# A fitted model's guesses for materials that may not exist (not calculations)

| Formula | Space group | Method | Poisson's ratio σ |
|---|---|---|---|
| MgGa3OS4Cl | P-3m1 | ML-r2SCAN+rVV10 | 0.257 |
| IrMnY$_2$B$_2$N$_2$ | P$\bar{4}$m2 | ML-r2SCAN | 0.252 |
| CuSe$_6$F$_2$ | P$\bar{1}$ | ML-r2SCAN+rVV10 | 0.292 |
| Y2RuPt4Ge2 | I4/mmm | ML-r2SCAN | 0.344 |
| Ta$_4$CoNi intermetallic | I422 | ML-r2SCAN | 0.345 |
| BaMo$_5$ intermetallic | C2/m | ML-r2SCAN | 0.291 |
| NiAs$_2$ (nickel diarsenide) | P2$_1$/c | ML-r2SCAN | 0.260 |
| zirconium manganese telluride ZrMnTe | P4/nmm | ML-r2SCAN+rVV10 | 0.250 |
| Pt$_5$Bi$_2$ intermetallic | C2/m | ML-r2SCAN | 0.412 |
| ScPdCuSi | F-43m | ML-r2SCAN | 0.415 |
| AgPS$_2$ | C2/c | ML-r2SCAN | 0.309 |
| rubidium mercury chloride Rb$_3$Hg$_3$Cl$_8$ | P2$_1$/c | ML-r2SCAN+rVV10 | 0.320 |